These calculated values have been blurred a little, so none is exact

approximate hybrid DFT (HSE06) predicts that Vac(O)–Vac(O) in hafnium(IV) oxide (No. 29) has a binding energy (positive if they attract) (between neutral defects) of 0.36 eV.